Values estimated by a neural network for known or invented materials.

ML-r2SCAN meta-GGA run on B9Fe88Si3 amorphous alloy (remark: a learned potential made the glass) finished: ΔE_form = 0.07 eV per atom
ML-HSE06 hybrid DFT run on Al1 Au1 P2 Rb4 in C2/m finished: predicted bandgap energy = 1.20 eV
ML-r2SCAN+rVV10 run on Mo2GaC(0001) (P6_3/mmc) on top of MnAs(10-10) (P6_3/mmc) (remark: this method failed a lab check) finished: work of separation per unit area = 3.34 J/m2
ML-r2SCAN+D3 run on a-Ga25Ge8S51Se9Si7 (remark: a learned potential made the glass) finished: predicted bandgap without tail states = 2.30 eV